Machine-learning estimates, not calculations

MoC (10-10)/BaNbO3 (100) | ML-r2SCAN+rVV10 | work of separation: 2.82 J/m²
I4/mcm Mo2B(101) on R3m MoS2(0001) | ML-r2SCAN+rVV10 (remark: this method failed a lab check: work of separation) | work of separation: 1.55 J/m²
TiNiSn (110)/CdSnAs2 (100) | ML-r2SCAN+rVV10 | work of separation: 1.86 J/m²
TaIr3 (111)/ScPt (110) | ML-r2SCAN+rVV10 | work of separation: 4.02 J/m²
I-42d AgInTe2(110) on R-3 MnTiO3(10-14) | ML-r2SCAN+rVV10 | work of separation: 0.53 J/m²
Pnma SrRuO3(100) on Fm-3m Ag(110) | ML-r2SCAN+rVV10 | work of separation: 1.34 J/m²
Pm-3m NdCd(111) on P-6m2 InSe(0001) | ML-r2SCAN+rVV10 (remark: this method failed a lab check: work of separation) | work of separation: 1.74 J/m²
MgAg (110)/Si3Ge (112) [diamond structure (110)] | ML-r2SCAN+rVV10 (remark: this method failed a lab check: work of separation) | work of separation: 2.12 J/m²
YbSi2 (10-11)/Hf (0001) | ML-r2SCAN+rVV10 | work of separation: 3.23 J/m²
MnAl (001)/Cu3NbSe4 (100) | ML-r2SCAN+rVV10 (remark: this method failed a lab check: work of separation) | work of separation: 1.51 J/m²
P63/mcm Ti5Si3(10-10) on P4/mbm Hf3Ge2(110) | ML-r2SCAN+rVV10 | work of separation: 3.97 J/m²
P-6m2 NbN(10-10) on Pa-3 PdAs2(110) | ML-r2SCAN+rVV10 | work of separation: 1.09 J/m²